Machine-learning estimates, not calculations

I4/mmm Pt2Si(101) on Pm-3m TbHg(110); surrogate r2SCAN+rVV10; work of separation: 2.9 J/m²
film of MgAg(100) on δ-NbN(100); surrogate r2SCAN+rVV10; work of separation: 1.3 J/m²
P63/mmc Hf(0001) on P63/mmc Sc2O2S(0001); surrogate r2SCAN+rVV10 (remark: this method failed a lab check: work of separation); work of separation: 1.8 J/m²
P21/m MoTe2(001) on Imma BaAg2(121); surrogate r2SCAN+rVV10; work of separation: 1 J/m²
film of PrH2(111) on SrY2O4(100); surrogate r2SCAN+rVV10 (remark: this method failed a lab check: work of separation); work of separation: 0.8 J/m²
film of Ti(10-10) on LaRh(010); surrogate r2SCAN+rVV10; work of separation: 2.6 J/m²
I41/amd Sn(110) on P63/mmc NiSb(10-10); surrogate r2SCAN+rVV10; work of separation: 1.4 J/m²
I41/amd TiO2(112) on Cmc21 Bi2GeO5(110); surrogate r2SCAN+rVV10; work of separation: 0.6 J/m²